Machine-learning estimates, not calculations

We ran ML-predicted DFT-HSE06 on the N–vacancy complex (N$_{P}$–V$_{In}$) in zinc-blende InP (remark: shallow levels aren't counted) and found that its (+/0) defect level above the top of the valence band is 0.12 eV.

We ran ML-predicted DFT-HSE06 on As on N's site next to C on N's site in beta-Si3N4 (P63/m) and found that its pairing energy for As$_{N}^{×}$ + C$_{N}^{•}$ -> (As$_{N}$-C$_{N}$)$^{•}$ (energy cost of separating the pair) is 1.38 eV.

We ran ML-predicted DFT-HSE06 on Hf on La's site next to Mg on La's site in hexagonal La2O3 (P-3m1) and found that its pairing energy for neutral defects (energy cost of separating the pair) is 4.51 eV.

When Re on Ga's site next to Zn on Ga's site in beta-Ga2O3 (C2/m) is calculated with ML-estimated DFT-HSE06, the pairing energy for Re$_{Ga}^{×}$ + Zn$_{Ga}$′ -> (Re$_{Ga}$-Zn$_{Ga}$)′ (energy cost of separating the pair) is 0.1 eV.

When interstitial Sn diffusion in anatase TiO$_{2}$ (charge state +2) is calculated with estimated DFT-HSE06, the migration barrier is 1.34 eV.

We ran ML-predicted DFT-r2SCAN on interstitial La diffusion in 4H-SiC (charge state +1) and found that its migration barrier is 2.34 eV.

When the Se–Mn complex (Se$_{W}$–Mn$_{i}$) in 2H-WSe$_{2}$ (P6$_{3}$/mmc) is calculated with estimated DFT-HSE06, the pairing energy for Se$_{W}$′ + Mn$_{i}^{•}$ -> (Se$_{W}$-Mn$_{i}$)$^{×}$ (energy cost of separating the pair) is 1.76 eV.

We ran ML-DFT-HSE06 on the Se–Li complex (Se$_{Si}$–Li$_{i}$) in diamond cubic Si and found that its pairing energy for Se$_{Si}^{•}$ + Li$_{i}^{•}$ -> (Se$_{Si}$-Li$_{i}$)$^{••}$ (energy cost of separating the pair) is -0.23 eV.

When interstitial Zr diffusion in wurtzite BeO (charge state +4) is calculated with ML-DFT-HSE06, the migration barrier is 2.75 eV.

When interstitial He diffusion in rock-salt MgO (charge state +2) is calculated with ML-estimated DFT-r2SCAN, the migration barrier is 1.2 eV.

When the vacancy–Mn complex (V$_{O}$–Mn$_{i}$) in Hf1 O2 (Pca2$_{1}$) is calculated with ML-estimated DFT-HSE06 (remark: shallow levels aren't counted), the (2+/+) defect level above the top of the valence band is 3.53 eV.

We ran ML-DFT-HSE06 on Mg on Si's site next to Y on Hf's site in HfSiO4 (I41/amd) (remark: shallow levels aren't counted) and found that its (2-/3-) defect level above the top of the valence band is 2.11 eV.

When the Ba–Br complex (Ba$_{Ge}$–Br$_{O}$) in alpha-quartz GeO$_{2}$ (P3$_{1}$21) is calculated with surrogate DFT-HSE06, the pairing energy for Ba$_{Ge}$′ + Br$_{O}^{•}$ -> (Ba$_{Ge}$-Br$_{O}$)$^{×}$ (energy cost of separating the pair) is 2.14 eV.

We ran ML-estimated DFT-r2SCAN on Co migration by the interstitial mechanism in LaAlO3 (R-3c) (rhombohedral, charge +2) and found that its migration barrier is 2.19 eV.

We ran ML-predicted DFT-r2SCAN on interstitial Co diffusion in bixbyite Sc$_{2}$O$_{3}$ (charge state +3) and found that its migration barrier is 2.08 eV.

We ran ML-estimated DFT-HSE06 on the Ga–Ga complex (Ga$_{Ti}$–Ga$_{Ti}$) in antiferrodistortive SrTiO$_{3}$ (remark: shallow levels aren't counted) and found that its (0/2-) defect level above the top of the valence band is 0.67 eV.